Estimates for ideal, clean interfaces

ML-estimated r²SCAN+rVV10 run on Fm-3m Al(111) on P4/mmm CuAu(001) finished: work of separation (WoS) = 3.1 J/m^2
ML-estimated r²SCAN+rVV10 run on Fm3̄m Al(111)/C2/c Cu₆Sn₅(100) interface finished: work of separation (WoS) = 1.61 J/m^2
ML-estimated r²SCAN+rVV10 run on Pm3̄m SrHg(110)/P4̄2₁c Pd₄S(100) interface finished: work of separation (WoS) = 2.7 J/m^2
ML-estimated r²SCAN+rVV10 run on Pnma Fe3C(010) on P63/mcm Nb5N6(0001) finished: work of separation (WoS) = 2.81 J/m^2
ML-estimated r²SCAN+rVV10 run on Fm3̄m YP(100)/Cmcm CaAg(010) interface finished: work of separation (WoS) = 0.9 J/m^2
ML-estimated r²SCAN+rVV10 run on Cmcm NiB(110)/P6/mmm NbB₂(0001) interface finished: work of separation (WoS) = 5.01 J/m^2
ML-estimated r²SCAN+rVV10 run on Pnma Co₂Si(001)/I4₁/a ZrGeO₄(001) interface (remark: this method failed a lab check: work of separation) finished: work of separation (WoS) = 1.14 J/m^2
ML-estimated r²SCAN+rVV10 run on Pbam Ru5Si3(100) on Cmce KO(111) (remark: this method failed a lab check: work of separation) finished: work of separation (WoS) = 1.26 J/m^2